ML estimates for known or invented materials:

BaAc2PaN5 (space group Immm); ML-HSE06 hybrid DFT; predicted direct gap Eg^dir 1.56 eV
Li2WSiN4 (space group I-42m); ML-r²SCAN+rVV10; energy offset between the first and second valence bands 0.378 eV
FrCs3C2Cl12 (space group Fm-3m); ML-r²SCAN+rVV10 shifted to the HSE06 gap; Vd 33.7
Ti3Cr3Si5 (space group C2/m); ML-r2SCAN meta-GGA; resistivity–mean free path product along the worst axis 41.0 ×10⁻¹⁶ Ω m²